Y2BC2S3N6 (Pm)
functional: ML-r²SCAN
formation energy from the elements: -0.86 eV atom⁻¹

PtRuPd2Al4La2 (I-4)
functional: ML-r²SCAN
formation energy from the elements: -0.90 eV atom⁻¹

ordered RbI0.5Cl0.5 (P-1)
functional: ML-r²SCAN
formation energy from the elements: -1.95 eV atom⁻¹

CuPuF6 (Fm-3m)
functional: ML-r²SCAN+U
formation energy from the elements: -3.08 eV atom⁻¹

HfPdAl2 (I4/mmm)
functional: ML-r²SCAN
formation energy from the elements: -0.64 eV atom⁻¹

RbKRuO4 (rubidium potassium ruthenium oxide) (P2_1/m)
functional: ML-r²SCAN
formation energy from the elements: -1.47 eV atom⁻¹

K3IrO4 (potassium iridium oxide) (C2/m)
functional: ML-r²SCAN
formation energy from the elements: -1.39 eV atom⁻¹

Y3CrAl3Si2 (P-62m)
functional: ML-r²SCAN
formation energy from the elements: -0.64 eV atom⁻¹